Within ML-r²SCAN, SrMg2Rh [Cmcm] (remark: without LO-TO splitting) is found to have a maximum zone-center phonon frequency (no LO-TO splitting) of 264 cm-1.
Ge/Si0.40625Ge0.53125Sn0.0625 on Si0.21875Ge0.78125(001) was studied in ML-HSE06+SOC (remark: this method failed a lab check), where its valence band offset E$_v$(Ge) − E$_v$(Si$_{0.40625}$Ge$_{0.53125}$Sn$_{0.0625}$) equals 0.27 eV.